Provenance: each value below was estimated by a machine-learned model emulating the named method, and none was calculated or measured. Some random noise has been added.

In the estimated DFT (r2SCAN) description of N on a host lattice site at the plane of contact between Pt3Si and SiGe (100) (remark: an idealized interface), the interfacial dopant segregation energy is -1.26 eV.
In the estimated DFT (r2SCAN) description of an interstitial N atom at the interface between zirconium digermanide and germanium (100) (remark: an idealized interface), the segregation energy (negative when the best interface site is more stable than a site inside the semiconductor) is -3.28 eV.
Based on estimated DFT (r2SCAN), the segregation energy (final minus initial energy as the dopant leaves the semiconductor interior for the best interface site) for a single O interstitial sitting between the tungsten film and the silicon (110) surface (remark: an idealized interface) is estimated at about -0.7 eV.
Estimated DFT (r2SCAN) puts the interfacial segregation energy (energy at the preferred interface site, taking the semiconductor interior as zero) for an interface between nickel triphosphide and silicon (110) containing the Li_i defect (remark: an idealized interface) at -0.5 eV.
The best-site segregation energy (interface minus semiconductor interior) obtained with estimated DFT (r2SCAN) for a single Pt interstitial at the plane of contact between titanium monoselenide and silicon (100) (remark: an idealized interface) is -1.81 eV.
At the estimated DFT (r2SCAN) level, the segregation energy (dopant energy at the best interface site minus that inside the semiconductor) for interstitial F at the interface of Yb3Ge5 on germanium (111) (remark: an idealized interface) is -2.6 eV.
The predicted segregation energy (minimum dopant energy over interface sites minus its energy within the semiconductor) for Na at an interstitial site at the titanium aluminide (L10)/silicon (110) interface (remark: an idealized interface), using estimated DFT (r2SCAN), is -2.57 eV.
